Learned estimates of DFT results for possibly hypothetical materials (not first-principles results).

Y2MgSnC [P4/mmm, tetragonal] by ML-r2SCAN → ν 0.175
Na2CaIrO4 [P2/m, monoclinic] by ML-r2SCAN → ν 0.270
Y2Ir4GaSc3 [P-4m2, tetragonal] by ML-r2SCAN → ν 0.397
Co5Sn3Si [P63/mcm, hexagonal] by ML-r2SCAN → ν 0.293
Sr2IrCoIn4 [Amm2, orthorhombic] by ML-r2SCAN → ν 0.269
SrCoNiP2 [I-4m2, tetragonal] by ML-r2SCAN → ν 0.246
SiGaSn [I4/mmm, tetragonal] by ML-r2SCAN → ν 0.292
BaSrCo2Te6 [C2] by ML-r2SCAN → ν 0.334
Sc2NiRu [Fm-3m, cubic] by ML-r2SCAN → ν 0.301
HfNF [R-3m] by ML-r2SCAN+rVV10 → ν 0.326
Li7SrCo10Al12 [Amm2] by ML-r2SCAN → ν 0.204
Y2Pd2Ag [P4/mbm, tetragonal] by ML-r2SCAN → ν 0.360
Fe4GaSiC2 [P-6m2] by ML-r2SCAN → ν 0.276
YTi3Co4 [P4/mmm, tetragonal] by ML-r2SCAN → ν 0.267
GdTh16MgIn20Au17 [P4/mmm] by ML-r2SCAN → ν 0.323
Ga3Zn3Ge2SbO14 [P63, hexagonal] by ML-r2SCAN → ν 0.323
Zr2AuSn2Sb2 [R-3m, rhombohedral] by ML-r2SCAN → ν 0.342
RbK3P2O7 [C2221, orthorhombic] by ML-r2SCAN → ν 0.280
CoOF2 [P1, triclinic] by ML-r2SCAN+U → ν 0.261
Hf2Nb4C3P3 [C2/c, monoclinic] by ML-r2SCAN → ν 0.228
Y5Fe2C7 [Cmmm, orthorhombic] by ML-r2SCAN → ν 0.260
GaPt6Si2 [P4/mmm, tetragonal] by ML-r2SCAN → ν 0.362
C26H10F2N4Se2 [P-1] by ML-r2SCAN+rVV10 → ν 0.277
Ca3Mg3PdCuZn [P-6, hexagonal] by ML-r2SCAN → ν 0.319